ML-r²SCAN predicts that Ga5IrMnOsRu6 (No. 123) has a formation energy of -0.26 eV/atom.